Estimates for ideal, clean interfaces

formula & method & remark & ideal work of separation [J m⁻²] \\
\hline
hexagonal Ru (10-10)/B35 CoSn (0001) junction & ML-r²SCAN+rVV10 & - & 4.6 \\
orthorhombic RuB2 (001)/hexagonal Ru7B3 (10-10) junction & ML-r²SCAN+rVV10 & - & 5 \\
rock-salt SrPo (100)/rhombohedral LiCoO2 (0001) junction & ML-r²SCAN+rVV10 & - & 0.9 \\
C2/m TaAs2(20-1) on R-3m MgCN2(01-12) & ML-r²SCAN+rVV10 & this method failed a lab check: work of separation & 0.5 \\
trigonal TiSe2 (0001)/rhombohedral RbLaO2 (0001) junction & ML-r²SCAN+rVV10 & this method failed a lab check: work of separation & 0.4 \\
monoclinic Pt6Si5 (001)/tetragonal MgF2 (100) junction & ML-r²SCAN+rVV10 & this method failed a lab check: work of separation & 0.4 \\
rhombohedral PtTe (0001)/orthorhombic NiGe (011) junction & ML-r²SCAN+rVV10 & - & 0.9 \\
cubic V3Sn (100)/hexagonal TaB2 (0001) junction & ML-r²SCAN+rVV10 & - & 4.4 \\
fcc Cu (111)/hexagonal FeSn (0001) junction & ML-r²SCAN+rVV10 & - & 3.2 \\
rhombohedral KErS2 (0001)/rhombohedral RbDyO2 (10-14) junction & ML-r²SCAN+rVV10 & - & 0.5 \\
Na (110) in contact with α-MoB-type MoB (110) & ML-r²SCAN+rVV10 & this method has passed no lab check, and failed one on pairs that react & 1.5 \\
α-SrTa2O6 (001)/rhombohedral NaHF2 (11-20) junction & ML-r²SCAN+rVV10 & - & 0.8 \\
Pd(001) on Nb2O5(110) (B-type pentoxide structure) & ML-r²SCAN+rVV10 & this method failed a lab check: a work of adhesion's change between two substrates & 1.2 \\
monoclinic Nb6C5 (021)/tetragonal TiAl (001) junction & ML-r²SCAN+rVV10 & - & 4.7 \\
hexagonal Ti2InN (0001)/orthorhombic WP2 (021) junction & ML-r²SCAN+rVV10 & - & 3.9 \\
hexagonal YSi2 (10-10)/tetragonal MoO2 (100) junction & ML-r²SCAN+rVV10 & - & 1.7 \\
orthorhombic LaGaO3 (001)/orthorhombic Sr2Ta2O7 (010) junction & ML-r²SCAN+rVV10 & - & 1.2 \\
hexagonal LiPd (10-10)/tetragonal CuAl2 (110) junction & ML-r²SCAN+rVV10 & - & 3.5 \\
β-Zr2N2S (0001)/rhombohedral Bi2Se3 (0001) junction & ML-r²SCAN+rVV10 & - & 0.3 \\
monoclinic TaTe2 (20-1)/cubic perovskite RbCaF3 (110) junction & ML-r²SCAN+rVV10 & this method failed a lab check: work of separation & 0.3 \\
rhombohedral Bi3Se4 (0001)/rhombohedral Sb2TeSe2 (0001) junction & ML-r²SCAN+rVV10 & this method failed a lab check: work of separation & 0.3 \\
orthorhombic Zr2Se (010)/cubic GaSb (110) junction & ML-r²SCAN+rVV10 & this method failed a lab check: work of separation & 1.9 \\
Pnma TaVO5(010) on P63mc InN(0001)A & ML-r²SCAN+rVV10 & - & 1.8 \\
cubic LaPd3 (110)/trigonal IrGe4 (10-11) junction & ML-r²SCAN+rVV10 & - & 2.9 \\